{"compound": "Ca3LaIr", "space_group": "C2/m", "method": "ML-r2SCAN", "estimated band-gap energy [eV]": 0.00}
{"compound": "BaCu2ZrS4", "space_group": "I222", "method": "ML-r2SCAN", "estimated band-gap energy [eV]": 1.23}
{"compound": "dicalcium aluminate (Ca2Al2O5)", "space_group": "Pbam", "method": "ML-r2SCAN", "estimated band-gap energy [eV]": 4.04}
{"compound": "Mn2Fe2Co2Pd5", "space_group": "Immm", "method": "ML-OFR2", "estimated band-gap energy [eV]": 0.00}
{"compound": "Zr2SnO6", "space_group": "I41/amd", "method": "ML-r2SCAN", "estimated band-gap energy [eV]": 3.54}
{"compound": "CaPt3Mn5", "space_group": "Cmcm", "method": "ML-r2SCAN", "estimated band-gap energy [eV]": 0.00}
{"compound": "SrMgSn2S4", "space_group": "I4/mmm", "method": "ML-r2SCAN+rVV10", "estimated band-gap energy [eV]": 0.12}
{"compound": "PbIn15O24", "space_group": "R-3", "method": "ML-r2SCAN", "estimated band-gap energy [eV]": 0.04}